* amorphous Al₂O₃ covered by La₃Ir: ML-r²SCAN (remark: a learned potential made the glass; this method failed a lab check) effective work function 3.36 eV